Surrogate-model predictions

crystal; functional; remark; result
Pm-3m LaSn3(111) on Pm-3n V3Ge(111); surrogate r2SCAN+rVV10; -; work of separation (WoS) 2.89 J/m2
CoAl(110) in contact with Li2CO3(001); surrogate r2SCAN+rVV10; this method failed a lab check: a work of adhesion's change between two substrates; interfacial cleavage energy 0.37 J/m2
I4/mcm Mo2B(101) on Pnma PdSi(011); surrogate r2SCAN+rVV10; -; work of separation (WoS) 4.28 J/m2
ZrS(001) deposited on Cd(0001); surrogate r2SCAN+rVV10; -; work of separation (WoS) 0.59 J/m2
Nb5Te4(100) deposited on FeGa3(101); surrogate r2SCAN+rVV10; this method failed a lab check: work of separation; work of separation (WoS) 1.29 J/m2
CaGeN2(110) deposited on BaSnF6(10-10); surrogate r2SCAN+rVV10; -; work of separation (WoS) 1.33 J/m2
P63/mmc Cr2AlC(0001) on P212121 BaGeO3(001); surrogate r2SCAN+rVV10; this method failed a lab check: work of separation; work of separation (WoS) 1.12 J/m2
Gd2BiO2(101) deposited on Re(10-10); surrogate r2SCAN+rVV10; -; work of separation (WoS) 2.14 J/m2
Ru(10-10) deposited on Zr3Ge(100); surrogate r2SCAN+rVV10; -; work of separation (WoS) 4.79 J/m2
Pm-3m ScPt3(110) on Fm-3m Pd(111); surrogate r2SCAN+rVV10; -; work of separation (WoS) 3.67 J/m2
tetragonal GeO2(100) deposited on PrAlO3(01-12); surrogate r2SCAN+rVV10; -; work of separation (WoS) 1.2 J/m2
Cu2O(110) deposited on PdP2O6(010); surrogate r2SCAN+rVV10; -; work of separation (WoS) 1.12 J/m2
Fm-3m Co2MnGe(110) on P-6m2 MoP(10-10); surrogate r2SCAN+rVV10; -; work of separation (WoS) 3.39 J/m2
ScAlO3(001) deposited on InGaAs2(100) [zincblende (110)]; surrogate r2SCAN+rVV10; -; work of separation (WoS) 0.87 J/m2
Fm-3m NaF(100) on Pnma BaCO3(001); surrogate r2SCAN+rVV10; -; work of separation (WoS) 0.4 J/m2
Pd(111) in contact with BaO-terminated BaTiO3(001); surrogate r2SCAN+rVV10; this method failed a lab check: a work of adhesion's change between two substrates; interfacial cleavage energy 0.89 J/m2